marcasite-type CuSe2(010)/tetragonal CuBSe2(101); ML-r2SCAN+rVV10 (remark: this method failed a lab check); work per unit area to separate the interface into two free surfaces: 0.67 J/m^2
P63/mmc Zr2InN(0001) on Fd-3m Si(100), fit 2; ML-r2SCAN+rVV10 (remark: this method failed a lab check); work per unit area to separate the interface into two free surfaces: 3.66 J/m^2
orthorhombic V2B3(010)/hexagonal FeSn(10-10); ML-r2SCAN+rVV10 (remark: this method failed a lab check); work per unit area to separate the interface into two free surfaces: 3.59 J/m^2
orthorhombic Ag3Sn(001)/orthorhombic CaSc2O4(001); ML-r2SCAN+rVV10 (remark: this method failed a lab check); work per unit area to separate the interface into two free surfaces: 0.84 J/m^2
rhombohedral LaCuO2(01-12)/cubic ZnGa2O4(100), coincidence cell 2; ML-r2SCAN+rVV10 (remark: this method failed a lab check); work per unit area to separate the interface into two free surfaces: 1.63 J/m^2
orthorhombic Si2N2O(110)/hexagonal MoS2(0001); ML-r2SCAN+rVV10 (remark: this method failed a lab check); work per unit area to separate the interface into two free surfaces: 0.38 J/m^2
tetragonal AgInSe2(101)/fcc Ag(100); ML-r2SCAN+rVV10 (remark: this method failed a lab check); work per unit area to separate the interface into two free surfaces: 1.19 J/m^2
hexagonal WC(10-10)/cubic PtP2(100); ML-r2SCAN+rVV10 (remark: this method failed a lab check); work per unit area to separate the interface into two free surfaces: 2.95 J/m^2
hexagonal NiAs(10-10)/1T'-MoTe2(001); ML-r2SCAN+rVV10 (remark: this method failed a lab check); work per unit area to separate the interface into two free surfaces: 0.40 J/m^2
R-3m NaHoS2(10-14) on F-43m AlAs(110); ML-r2SCAN+rVV10 (remark: this method failed a lab check); work per unit area to separate the interface into two free surfaces: 0.68 J/m^2
hexagonal Cr2AlC(0001)/rock-salt PbPo(100); ML-r2SCAN+rVV10 (remark: this method failed a lab check); work per unit area to separate the interface into two free surfaces: 2.52 J/m^2
orthorhombic InGaN2(010) [wurtzite (10-10)]/trigonal TiS2(0001); ML-r2SCAN+rVV10 (remark: this method failed a lab check); work per unit area to separate the interface into two free surfaces: 0.65 J/m^2